According to ML-r2SCAN, Zr5Se8 (Cm) has an absorption of a small sphere in water (400 to 700 nm) of 12.4 μm²/μm³.
According to ML-r2SCAN+rVV10, AlGe2Bi (P4/mmm) has an absorption of a small sphere in water (400 to 700 nm) of 8.40 μm²/μm³.
At the ML-r2SCAN level, Ca3Pt8Ga3 (Immm) shows an absorption of a small sphere in water (400 to 700 nm) of 16.7 μm²/μm³.
According to ML-r2SCAN, TlTi5Se8 (C2/m) has an absorption of a small sphere in water (400 to 700 nm) of 12.6 μm²/μm³.
At the ML-r2SCAN level, SrRu2Sn3 (Cmcm) shows an absorption of a small sphere in water (400 to 700 nm) of 18.1 μm²/μm³.
At the ML-r2SCAN level, SrCuMg2Se4 (Cmcm) shows an absorption of a small sphere in water (400 to 700 nm) of 2.73 μm²/μm³.
According to ML-r2SCAN, Ti4Zn2In5 (P2/m) has an absorption of a small sphere in water (400 to 700 nm) of 13.0 μm²/μm³.
At the ML-r2SCAN+rVV10 level, Sn5Te4S (I4/mmm) shows an absorption of a small sphere in water (400 to 700 nm) of 8.62 μm²/μm³.
At the ML-r2SCAN level, NiCuIrAl (P4mm) shows an absorption of a small sphere in water (400 to 700 nm) of 17.6 μm²/μm³.
At the ML-r2SCAN level, Zr2ScAlFe2Os2 (P31m) shows an absorption of a small sphere in water (400 to 700 nm) of 11.7 μm²/μm³.
At the ML-r2SCAN level, Ti3Pt4Ge4 (Immm) shows an absorption of a small sphere in water (400 to 700 nm) of 11.6 μm²/μm³.
At the ML-r2SCAN level, Bi2CuSn3 (Fmmm) shows an absorption of a small sphere in water (400 to 700 nm) of 8.52 μm²/μm³.
At the ML-r2SCAN level, Y5HfTi2 (Pbam) shows an absorption of a small sphere in water (400 to 700 nm) of 18.6 μm²/μm³.
According to ML-r2SCAN+rVV10, La4BAsS2 (P2/m) has an absorption of a small sphere in water (400 to 700 nm) of 14.6 μm²/μm³.
At the ML-r2SCAN level, HfTbB3 (Cmcm) shows an absorption of a small sphere in water (400 to 700 nm) of 15.2 μm²/μm³.
At the ML-r2SCAN level, LaZrRu (P-62m) shows an absorption of a small sphere in water (400 to 700 nm) of 11.3 μm²/μm³.